# Predictions of a model fitted to DFT for known or invented materials (not first-principles results)

With ML-r2SCAN, we obtain for CaPd5Ga2 in Immm a plasma energy ħω_p of 4.52 eV. Calculations on amorphous TiTaAlLaOx (Ti:Ta:Al:La = 30:30:20:20) with ML-r2SCAN+rVV10 (remark: a learned potential made the glass) yield a density (d) of 5.81 g cm⁻³. Calculations on amorphous Sb–P–Te–S (4 at.% Sb, 7 at.% P, 85 at.% Te and 4 at.% S) with ML-r2SCAN+rVV10 (remark: a learned potential made the glass) yield a Young's modulus E of 19.4 GPa. With ML-r2SCAN, we obtain for Zn₅Cu₃IrPt₇ in R3̄m, no. 166 an enthalpy of formation of -0.37 eV per atom. With ML-r2SCAN, we obtain for NaSiLuO₄(110) surface in P4₁22, no. 91 a VBM depth below vacuum of 5.23 eV. Calculations on Sr₈Ta₃PN₄O₁₂ in Pm, no. 6 (at T = 300 K) with ML-r2SCAN yield an isotopically pure lattice thermal conductivity of 1.65 W/m·K. Calculations on Rh5Ge3B in P63/mcm with ML-r2SCAN yield a bulk elastic modulus of 210 GPa. Calculations on the SrTi₀.₇₅Zr₀.₂₅O₃/CaZrO₃ heterojunction, strained to SrTiO₃ (001) with an ML model of a dielectric-dependent hybrid + spin-orbit coupling (remark: this method failed a lab check) yield a conduction band discontinuity ΔEc (positive if higher in CaZrO₃) of 2.09 eV. Calculations on WSc₃O₆ in P1̄, no. 2 with ML-r2SCAN+U yield an estimated band gap Eg of 2.26 eV. Calculations on Cs₂In₇Sb(110) surface in P4mm, no. 99 with ML-r2SCAN+rVV10 yield a γ_surf of 0.51 J m-2. With ML-r2SCAN, we obtain for SeGeGa₂(100) surface in I2₁2₁2₁, no. 24 a VBM depth below vacuum of 5.02 eV. Calculations on CdMoF6 in R-3 with ML-r2SCAN+U yield an electron effective mass of 22.0 m0. With ML-G0W0 with spin-orbit coupling, we obtain for AgHgCl₄ in P2₁/c, no. 14 an estimated band gap Eg of 2.01 eV. Calculations on the (100) surface of Na2Hf3O6(O2) in P21/m with ML-r2SCAN yield a γ_surf of 0.38 J m-2. With ML-r2SCAN+rVV10 with HSE06 band edges, we obtain for the interface between Ba (110) and NaCl (110) a Schottky barrier height for electrons of 0.83 eV. Calculations on the Al₀.₁₈₇₅Ga₀.₈₁₂₅As₀.₃₇₅Sb₀.₆₂₅/In₀.₇₅Ga₀.₂₅P₀.₆₂₅Sb₀.₃₇₅ heterojunction, strained to InP (001) with ML-HSE06 + spin-orbit coupling (remark: this method failed a lab check) yield a valence band discontinuity ΔEv (positive if higher in Al₀.₁₈₇₅Ga₀.₈₁₂₅As₀.₃₇₅Sb₀.₆₂₅) of 0.13 eV.